# Estimates from a network trained on simulations for materials that may not exist

| compound | symmetry | theory | result |
|---|---|---|---|
| Ta35WN18 | P1, #1 | ML-r2SCAN meta-GGA | net magnetic moment 0.00 μB per atom |
| Y2PdPb | P2_1/c, #14 | ML-r2SCAN meta-GGA | density 7.9 g/cm³ |
| Nb3Al18Ga3Ni16 | I4/mmm, #139 | ML-r2SCAN meta-GGA | widest phonon gap 15 cm-1 |
| Pd2AlSn | P21/m | ML-r2SCAN meta-GGA | elastic constant (C33) 169 GPa |